Surrogate-model predictions

monoclinic HfO2, nearest-neighbor pair of an extra, interstitial N atom and Cd replacing a Hf atom by ML-estimated HSE06 → binding energy (positive if they attract) (Cd_Hf(-2) + N_i(-1) → Cd_Hf–N_i(-3)) -0.2 eV